Estimated by a model fitted to DFT

compound  functional  ideal work of separation [J/m2]
P4/mmm Ba2Nb5O9(001) on P6/mmm NbB2(10-11)  ML-estimated r2SCAN+rVV10  1.71
Pm-3m HoTl(111)/Fm-3m Ir(100) interface  ML-estimated r2SCAN+rVV10  4.38